| Compound | Theory | Density [g/cm³] |
|---|---|---|
| amorphous Sb88Sc12 oxide | an ML model of a learned potential | 4.33 |